Learned estimates of DFT results for real and hypothetical materials (not simulated directly)

Formula & Symmetry & System & Method & Remark & Result \\
\hline
Ir$_3$Sc$_2$Sb & No. 164 & - & ML-r2SCAN meta-GGA & - & Debye temperature 227 K \\
MnPdNbTi & No. 99 & - & ML-r2SCAN meta-GGA & - & states at the Fermi level 0.701 per eV per atom \\
Bi$_4$ZnV$_2$Mn$_2$Rb$_2$O$_{20}$ & No. 63 & - & ML-r²SCAN+rVV10 & - & estimated least direct gap 1.09 eV \\
CeAc$_3$Cs$_3$S$_8$ & No. 166 & - & ML-r²SCAN+rVV10 shifted to the HSE06 gap & - & refractive index at long wavelengths 2.06 \\
Al$_2$Pd$_2$La & No. 129 & - & ML-r2SCAN meta-GGA & - & highest phonon frequency 320 cm-1 \\
Os$_2$TaAl & No. 225 & - & ML-r2SCAN meta-GGA & - & states at Fermi level 0.0218 per eV per atom \\
Pt$_{12}$Ga$_3$MnS$_{18}$O$_6$ & No. 65 & - & ML-r²SCAN+U & - & elastic constant (C33) 208 GPa \\
HNi$_2$F$_6$ & No. 2 & - & ML-r²SCAN+U & - & vibrational free energy (50 K) 75.9 meV/atom \\
PtPa$_2$Zr$_2$Se$_2$S & No. 164 & - & ML-r2SCAN meta-GGA & - & states at Fermi level 0.576 per eV per atom \\
Ti2Sc2In & C2/m & - & ML-r2SCAN meta-GGA & - & resistivity times mean free path 36.5 ×10⁻¹⁶ Ω m² \\
hexagonal MoP (10$\bar{1}$1) on wurtzite-derived Mg$_2$PN$_3$ (100) & - & - & ML-r²SCAN+rVV10 with HSE06 band edges & this method failed a lab check & hole barrier 2.16 eV \\
Ga$_2$RuCo & No. 123 & - & ML-r2SCAN meta-GGA & - & largest spin moment within a sphere 0.88 μB \\
Sn$_2$IrY$_6$ & No. 189 & - & ML-r2SCAN meta-GGA & - & estimated band gap with spin-orbit coupling 0.00 eV \\
amorphous Hf53Co47 oxynitride with 45% N & - & - & ML-r²SCAN+rVV10 & a learned potential made the glass & mean coordination of the cations 5.28 \\
AgPt$_2$Y$_3$ & No. 123 & - & ML-r2SCAN meta-GGA & - & unscreened plasma energy of free electrons 5.55 eV \\
SnBeAs$_2$ & No. 12 & Sn on the As site, under the most favorable growth conditions for the defect & ML-r²SCAN with HSE06 band edges & further charges may be stable & formation energy with Fermi level at valence band top (charge 0) 1.29 eV \\